Estimates, from a fitted model

# ML-estimated thermal expansion coefficient [10⁻⁶/K]; ML-estimated melting point T_m [K]
Sr₃Al₂(GeO₄)₃, 7.4 1891
Pr₀.₁Gd₁.₉O₃, 9.3 2458
MgIn₆C₁₀, 11.2 1267
HfAlPt₂, 10.3 2096
DyFe₁.₅₃Mn₀.₄₇, 11.9 1384
Ce₇C₃ (Pnma), 8.5 1337
Hf₂SeN₂, 7.5 2559
Eu₂Y₃Ta₃O₁₅, 6.8 2253
Pb₀.₈₅Cd₀.₁₅Te, 20.7 1097
SiB2Ir5, 8.2 1800
Bi4BrO8Ta, 12.4 1334
ZrSnO4, 4.2 2331
ZrFe (Pm3̄m), 7.5 1821
Al₁.₉₇Fe₀.₀₃SiO₅, 7.0 1905
Mn0.56Zn0.44O, 10.7 1763
Zr0.75Ta0.25C0.94 (Fm-3m), 7.3 3726